## (Lu,W)O$_x$-inserted amorphous SiO$_2$/HfO$_2$ (inserted cations: 50% Lu, 50% W)
ML-r²SCAN results
remark: a learned potential made the glass; this method failed a lab check; the HfO2 is largely crystalline
threshold shift: -0.099 V

## Hg$_{0.5625}$Cd$_{0.4375}$S$_{0.75}$Se$_{0.25}$/Ga$_{0.125}$In$_{0.875}$P interface, (001) orientation, at the in-plane lattice constant of InP
ML-HSE06 with spin–orbit coupling results
remark: this method failed a lab check
hole barrier from the first layer into the second: -0.26 eV

## ThGa$_3$Ni$_2$PPt (I$\bar{4}$m2)
ML-r²SCAN results
bulk modulus: 145 GPa

## Hg$_3$HfO$_2$F$_6$ (P6$_3$/m)
ML-r2SCAN+rVV10 results
hole mass: 3.8 m_e

## Ga$_{0.4375}$Al$_{0.5625}$Sb/Al$_{0.3125}$In$_{0.6875}$P interface, (001) orientation, at the in-plane lattice constant of GaSb
ML-HSE06 with spin–orbit coupling results
remark: this method failed a lab check
hole barrier from the first layer into the second: 0.65 eV

## TiMnCoSi (F$\bar{4}$3m)
ML-r²SCAN results
electronic permittivity: 26.8

## Zn4Be3Si3O13 (P-43n), (110) surface
ML-r²SCAN results
ionization potential: 7.22 eV

## Cu(001) deposited on LiCl(110)
ML-r2SCAN+rVV10 with HSE06 band edges results
electron barrier: 3.67 eV

## TiTaN$_2$(1 0 1) (C2/m)
ML-r²SCAN results
surface energy: 1.51 J/m2

## W (Im-3m), dilute Y solute
ML-r²SCAN results
heat of solution from its element: 2.49 eV

## GaSb/Ga$_{0.0625}$Al$_{0.9375}$Sb interface, (001) orientation, at the in-plane lattice constant of In$_{0.25}$Al$_{0.75}$Sb
ML-HSE06 with spin–orbit coupling results
remark: this method failed a lab check
electron barrier from the first layer into the second: 0.59 eV

## Ga$_4$SbP$_3$ (P$\bar{4}$3m), phosphorus–antimony anti-site defect pair, charge: 0
ML-r2SCAN+rVV10 results
energy to exchange two nearby atoms: -0.31 eV